Rough figures, taken from calculations and perturbed at random.

Here the hole injection barrier for AlSb(001) with an α-FeSi$_{2}$ overlayer (remark: this method failed a lab check: a barrier's change between two contacts on one III–V crystal; this method failed a lab check: a barrier's change between two nitrides or other such compounds on Si or Ge) is given by approximate r2SCAN with HSE06 band edges as about 0.74 eV.
For LiGa(110)/ScPtSb(110) (remark: this method failed a lab check: a barrier's change between two metals on one substrate), the hole injection barrier at the approximate r2SCAN+rVV10 with HSE06 band edges level of theory is 0.50 eV.
If you need the hole injection barrier for TiSi$_{2}$(001) (Fddd)/BaMoO$_{4}$(001) (remark: this method failed a lab check: a barrier's change between two metals on one substrate), approximate r2SCAN+rVV10 with HSE06 band edges gives 4.68 eV.
Within the approximate r2SCAN+rVV10 with HSE06 band edges approximation, the hole injection barrier for YSi(010)/CuScS$_{2}$(11$\bar{2}$0) (remark: this method failed a lab check: a barrier's change between two metals on one substrate) takes the value 1.8 eV.
Next is Ti on AlGaSb2(110) (remark: this method failed a lab check: a barrier's change between two contacts on one III–V crystal; this method failed a lab check: a barrier's change between two nitrides or other such compounds on Si or Ge), where approximate r2SCAN with HSE06 band edges puts the hole injection barrier at about 0.23 eV.
Q: What is the approximate r2SCAN with hybrid band edges hole tunneling barrier for the Ti$_{0.8}$La$_{0.2}$O$_{1.9}$/4H-SiC interface (remark: a learned potential made the glass)? A: 2.05 eV.
